KMgGdMo3O12 (C2, #5) | ML-HSE06, on the structure from r²SCAN+U | ε_∞: 3.3
LiLaSb2 (P4/nmm), (001) surface | ML-r²SCAN+D4 | electron work function: 3.9 eV